Machine-learning estimates, not calculations

crystal; theory; remark; work of separation [J m-2]
P4/nmm BaZrN2(001) on P63/mmc Sc2O2S(0001); ML-r2SCAN+rVV10; -; 0.7
C2/m TaAs2(20-1) on R-3m RbLaO2(10-14); ML-r2SCAN+rVV10; this method failed a lab check: work of separation; 0.7
hexagonal Ho(0001)/hexagonal CaIn₂P₂(0001) interface; ML-r2SCAN+rVV10; this method failed a lab check: work of separation; 2.4
cubic InP(111)B/cubic AlSb(111)A interface; ML-r2SCAN+rVV10; -; 2.3
fcc Pd(110)/tetragonal Nb₅Se₄(100) interface; ML-r2SCAN+rVV10; -; 2.3
fcc Pt(111)/cubic ZrIr₃(111) interface; ML-r2SCAN+rVV10; -; 5.2
tetragonal Nb₃B₂(110)/TiSi₂(010) [Fddd] interface; ML-r2SCAN+rVV10; -; 3.5
M'-GdTaO₄(010)/orthorhombic Ag₂BaSnSe₄(001) interface; ML-r2SCAN+rVV10; -; 0.6